Surrogate-model predictions

ML-r²SCAN+rVV10 predicts that trigonal SrMg2Sb2(0001) on rhombohedral RbLaO2(0001) has a work of interfacial separation of 0.2 J m-2. ML-r²SCAN+rVV10 gives TaN(10-10) (P-6m2) on orthorhombic Li2PdO2(011) (remark: this method failed a lab check: work of separation) a work of interfacial separation of 0.8 J m-2.